Estimates, from a fitted model

OK so OsPS3 has an ML-estimated ionization energy of 6.19 eV.

OK so LuAg0.53Cu0.47As2 has an ML-estimated θ_D of 141 K.

OK so Re3W4Ce3 has an ML-estimated θ_D of 206 K.

OK so R3m Ta1.108Bi0.02S2 has an ML-estimated melting point of 1619 K.

OK so BiSe0.3S0.7I has an ML-estimated formation enthalpy of -0.43 eV/atom.

OK so FeGe2O6Sr has an ML-estimated polycrystalline bulk modulus of 100 GPa.

OK so MnBa2Te2O9 has an ML-estimated formation enthalpy of -2.11 eV/atom.

OK so Si0.2Ge0.8O2 has an ML-estimated zero-frequency dielectric constant of 5.1.

OK so MnHf6As2 has an ML-estimated highest zone-centre phonon frequency of 250 cm-1.

OK so PdCs2Br4 has an ML-estimated highest zone-centre phonon frequency of 230 cm-1.

OK so ZrI4 has an ML-estimated zero-frequency dielectric constant of 6.1.

OK so Ti6Mn2Ge3C4 has an ML-estimated Young modulus of 227 gigapascals.

OK so Ta2.461Ti2.461Al0.906Ge2.173 has an ML-estimated polycrystalline bulk modulus of 150 GPa.

OK so Ca1.01Sn1.01Fe0.01Si0.98S0.5O4.5 has an ML-estimated polycrystalline bulk modulus of 110 GPa.

OK so TeH2O3 has an ML-estimated band gap of 4.54 eV.

OK so TePdAs has an ML-estimated electrical resistivity of 36.2 μΩ cm.